Predictions of a model fitted to DFT for possibly hypothetical materials.

With ML-r²SCAN and r²SCAN+rVV10, we obtain for FH3O3PRb (P2_1/c) a static permittivity of 4.87.

With ML-r2SCAN, we obtain for the scandium aluminum hafnium nitride Sc2AlHf2N3 (P6_3/mmc) a shear modulus of 133 GPa.

Calculations on glassy As-Se-Te-Si (29 at.% Se, 21 at.% Te and 20 at.% Si, balance As) with ML-r²SCAN+rVV10 (remark: a learned potential made the glass) yield a Young's modulus of 16.5 GPa.

With ML-r2SCAN, we obtain for La2Bi2RuPtO11 (P21/c) an energy of formation of -1.85 eV/atom.

With ML-HSE06, we obtain for interstitial O in CuAlO2 (R-3m) (remark: further charges may be stable) a transition level above valence band (+1/0) of 0.68 eV.

With ML-r2SCAN, we obtain for a (101)-oriented O6Si2V surface (Pbca) a surface energy of 0.93 J/m2.

Calculations on glassy hafnium aluminum zirconium silicon oxide (Hf0.64Al0.2Zr0.11Si0.05O1.9) with ML-r2SCAN (remark: a learned potential made the glass) yield a static dielectric constant of 16.8.

Calculations on InMo2O42Pb24Tl (Pnma) with ML-HSE06 yield an estimated band gap of 1.76 eV.